Formula, Symmetry, Case, Method, Migration barrier E_m [eV]
Zr11Pt4, "Fm-3m, #225", "Zr_i diffusion, path: the easiest", ML-r²SCAN on a learned potential's paths, 0.97
Li8As2Te, "Immm, #71", "As_i diffusion, path: the easiest", ML-HSE06 on a learned potential's paths, 0.60
dilithium oxide (Li2O), "Fm-3m, #225", "Li_i diffusion, ion charge: 1, path: the easiest", ML-HSE06 on a learned potential's paths, 0.54
CoRh7, "P-6m2, #187", "migration of the rhodium vacancy, path: the easiest", ML-r²SCAN on a learned potential's paths, 1.61
YCu5S4, "Immm, #71", "Y_i diffusion, ion charge: 3, path: the easiest", ML-r²SCAN on a learned potential's paths, 1.39
Ga5Te6, "C2/m, #12", "Te_i diffusion, path: the easiest", ML-r²SCAN+rVV10 on a learned potential's paths, 0.51
calcium pyroniobate (Ca2Nb2O7), "Cmc21, #36", "migration of the calcium vacancy, ion charge: 2, path: the easiest", ML-r²SCAN on a learned potential's paths, 1.98
Cu3BeS4, I-42m, "S migration by the vacancy mechanism, path: the easiest", ML-r²SCAN on a learned potential's paths, 0.99
CoGaAl, "Cmmm, #65", "migration of the aluminum vacancy, path: the easiest", ML-r²SCAN on a learned potential's paths, 1.11
BeZnSi2P4, "I-4, #82", "migration of the beryllium vacancy, ion charge: 2, path: the easiest", ML-HSE06 on a learned potential's paths, 2.13
pyrochlore praseodymium ruthenate, -, "migration of the oxygen vacancy, path: the easiest", ML-r²SCAN on a learned potential's paths, 0.86
CrSi3, "P6222, #180", "migration of the silicon vacancy, path: the easiest", ML-r²SCAN+rVV10 on a learned potential's paths, 0.46
HgI2, P42/mnm, "Hg migration by the vacancy mechanism, charge: 2, path: the easiest", ML-r²SCAN on a learned potential's paths, 0.65
aluminium antimonide (AlSb), -, "Al_i diffusion, ion charge: 3, path: the easiest", ML-r²SCAN+rVV10 on a learned potential's paths, 0.78
Y2CuAl3, "P63/mmc, #194", "Cu_i diffusion, path: the easiest", ML-r²SCAN on a learned potential's paths, 0.54
zinc iron oxide (ZnFe2O4), "P63, #173", "Zn_i diffusion, ion charge: 2, path: the easiest", ML-r²SCAN on a learned potential's paths, 0.50